Surrogate-model predictions

ML-predicted HSE gives a B–Cr defect pair (B$_{\mathrm{Si}}$–Cr$_{\mathrm{i}}$) in beta-Si$_{3}$N$_{4}$ (remark: shallow levels aren't counted) a transition level above valence band (+1/0) of 2.41 eV. ML-predicted HSE predicts that a Na–Te defect pair (Na$_{\mathrm{Zr}}$–Te$_{\mathrm{O}}$) in monoclinic ZrO$_{2}$ (P2$_{1}$/c, No. 14) (remark: shallow levels aren't counted) has a transition level above valence band (+1/-1) of 2.16 eV. ML-HSE predicts that a Pt–C defect pair (Pt$_{\mathrm{C}}$–C$_{\mathrm{i}}$) in diamond (C) (remark: shallow levels aren't counted) has a transition level above valence band (+1/0) of 1.18 eV. ML-estimated HSE gives a Cr–Fe defect pair (Cr$_{\mathrm{i}}$–Fe$_{\mathrm{i}}$) in wurtzite AlN (P6$_{3}$mc, No. 186) (remark: shallow levels aren't counted) a transition level above valence band (+2/+1) of 2.89 eV. estimated HSE predicts that a Cu–Ga defect pair (Cu$_{\mathrm{i}}$–Ga$_{\mathrm{i}}$) in β-Ga$_{2}$O$_{3}$ (remark: shallow levels aren't counted) has a transition level above valence band (+4/+2) of 2.71 eV. ML-estimated HSE gives a Be–H defect pair (Be$_{\mathrm{i}}$–H$_{\mathrm{i}}$) in low quartz (SiO$_{2}$) (remark: shallow levels aren't counted) a transition level above valence band (+1/-1) of 6.79 eV. surrogate HSE predicts that a Ca–Ge defect pair (Ca$_{\mathrm{Ga}}$–Ge$_{\mathrm{Ga}}$) in hexagonal GaN (remark: shallow levels aren't counted) has a transition level above valence band (+1/0) of 0.18 eV. estimated HSE predicts that a Sb–W defect pair (Sb$_{\mathrm{Hf}}$–W$_{\mathrm{Hf}}$) in ZrHfO$_{4}$ (Pc, No. 7) (long-range-ordered alloy) (remark: shallow levels aren't counted) has a transition level above valence band (-1/-2) of 4.83 eV. ML-predicted HSE predicts that a Ge–Fe defect pair (Ge$_{\mathrm{Si}}$–Fe$_{\mathrm{i}}$) in 4H-SiC (remark: shallow levels aren't counted) has a transition level above valence band (+2/+1) of 0.36 eV. ML-estimated HSE predicts that a Co–N defect pair (Co$_{\mathrm{i}}$–N$_{\mathrm{i}}$) in bromellite (BeO) (remark: shallow levels aren't counted) has a transition level above valence band (-2/-4) of 9.13 eV. surrogate HSE predicts that In on Si's site next to Re on Zr's site in ZrSiO4 (I41/amd) (remark: shallow levels aren't counted) has a transition level above valence band (+1/0) of 3.14 eV. surrogate HSE gives Mn on Si's site next to W on Hf's site in HfSiO4 (I41/amd) (remark: shallow levels aren't counted) a transition level above valence band (+3/+2) of 0.91 eV. estimated HSE gives F on O's site next to S on O's site in cubic Sc2O3 (Ia-3) (remark: shallow levels aren't counted) a transition level above valence band (+5/+3) of 1.06 eV.